Estimates only: a machine-learned model predicted what each named method would give, and no value below is a calculation or measurement. Some random noise has been added.

For a film of RuAl(110) on NiGe(011) with 9.8e14 atoms/cm² of F at the interface (remark: not checked against measurements), the estimated DFT (r2SCAN) relaxed work of adhesion is 0.2 J/m2.
For C substituting for Si sitting between the ScZn12 film and the Si(111) surface (remark: an idealized interface), the estimated DFT (r2SCAN) segregation energy per dopant atom is about -0.68 eV.
What does estimated DFT (r2SCAN) give for the relaxed work of separation of the NiAl(110)/VSi2(11-21) boundary decorated with 1/2 ML of Ti (remark: not checked against measurements)? 3.00 J/m2.
Turning to the complex formed when the Cu_i defect joins a vacancy decorated with three Sb on adjacent substitutional sites in diamond-cubic Ge (Fd-3m), the estimated hybrid DFT (HSE06) capture energy (drop in energy on adding one neutral interstitial to the neutral cluster) amounts to about 2.67 eV.
